compound	theory	remark	threshold-voltage change (ΔV_TH) [V]
amorphous SiO2/HfO2 with an oxide layer of 75% Al and 25% Ga	ML-r2SCAN	a learned potential made the glass; this method failed a lab check; the HfO2 is largely crystalline	0.195